Estimated by a model fitted to DFT

monoclinic HfO2 in P21/c, Sc_Hf-N_O associate; ML-estimated HSE (remark: shallow levels aren't counted); (+2/+1) defect level above the top of the valence band 1.68 eV
cubic SiC in F-43m, silicon-vacancy-assisted migration of silicon-site cobalt, 3C, q = -2; ML-predicted r²SCAN; migration barrier 3.5 eV
rhombohedral Al2O3 (aluminum oxide) in R-3c, magnesium diffusing interstitially, corundum, q = 0; surrogate r²SCAN; migration barrier 1.73 eV
baddeleyite (ZrO2), Mn_i-V_Zr associate; estimated HSE; binding energy E_b for V_Zr′′′′ + Mn_i^{•} → (V_Zr-Mn_i)′′′ (positive if bound) 2.9 eV
hexagonal BN, Sc_B-O_N associate; ML-predicted HSE; binding energy E_b for neutral defects (positive if bound) 2.94 eV
wurtzite AlN, Cl_N-As_N associate; ML-estimated HSE; binding energy E_b for As_N^{×} + Cl_N^{••} → (As_N-Cl_N)^{••} (positive if bound) 0.06 eV